Estimates from a network trained on simulations for real and hypothetical materials:

| Formula | Space group | System | Method | Result |
|---|---|---|---|---|
| LaPt₂AuGa | I4̄m2, tetragonal | - | ML-r2SCAN | bulk modulus −V(∂P/∂V) 128 GPa |
| Sr₆Fe₅Sb | Cmmm, orthorhombic | - | ML-r2SCAN | volume 29.2 Å3/atom |
| LiIn₅I₆ | C2/m, monoclinic | - | ML-r2SCAN+rVV10 | predicted minimum vertical band gap in the presence of SOC 1.34 eV |
| SnGeS₂ | Pmc2₁, orthorhombic | (010) surface | ML-r2SCAN+rVV10 | predicted surface bandgap E_g 1.12 eV |
| Sr₈Si₇Ni₁₆SnP₈ | P6̄m2, hexagonal | - | ML-r2SCAN | abs. cross section per particle volume (small sphere in water, 400–700 nm) 22.6 μm²/μm³ |
| AlWO₄(201̄) with a Lu(0001) overlayer | - | - | ML-r2SCAN+rVV10 | interface dipole -1.97 eV |
| ZnGa4P4S | R3m | - | ML-r2SCAN | F_vib(298 K) 5 meV/atom |
| C3H12TlN | P21/c | - | ML-r2SCAN+rVV10 shifted to the HSE06 gap | index of refraction at 589 nm 1.80 |
| Ba₂FeTaO₆ | Fm3̄m, cubic | - | ML-r2SCAN+U shifted to the HSE06 gap | direct-transition absorption onset at α = 1 × 10⁴ cm⁻¹ 3.73 eV |
| Zn5TeSe4 | P3m1 | at 300 K | ML-r2SCAN+rVV10 | lattice component of thermal conductivity (κ_l) 10.7 W m⁻¹ K⁻¹ |
| MgC(BO₃)₂ | R3̄, rhombohedral | at 300 K | ML-r2SCAN | lattice component of thermal conductivity (κ_l) 16.9 W m⁻¹ K⁻¹ |
| Sc₂Al₂Ga₆FeIr₂ | P6̄2m, hexagonal | - | ML-r2SCAN | imaginary part of the dielectric constant due to interband transitions at 0.75 eV 38.2 |
| MgHfMo₂N₄ | P2/m, monoclinic | - | ML-r2SCAN | reflectivity (450 nm) 39.4 % |
| Cs₂K₂NaLiF₆ | P1, triclinic | - | ML-r2SCAN+rVV10 | energy difference between the first and second conduction bands 1.17 eV |
| BaSrAs₄IrRu | P1, triclinic | - | ML-r2SCAN | root-mean-square Fermi velocity 4.04 ×10⁵ m/s |
| K₅Tl₃O | Cmcm, orthorhombic | - | ML-r2SCAN | F_vib(100 K) 6.3 meV/atom |